- Al2O3 (0001) [R-3c]/SiGe (110) [F-43m] interface: ML-r2SCAN+rVV10 with HSE06 band edges Ev(Al2O3) - Ev(SiGe) -3.78 eV
- amorphous Si86Al9B5 oxynitride with 40% N: ML-r2SCAN+rVV10 (remark: a learned potential made the glass) ρ 2.63 g/cm3
- Pt5Zn2Si (010) surface (Pbam): ML-DFT-r2SCAN workfunction 4.88 eV
- R-3m SnSb2Te4(0001) on I41/a SrWO4(001): ML-r2SCAN+rVV10 with HSE06 band edges Ev(SnSb2Te4) - Ev(SrWO4) 3.59 eV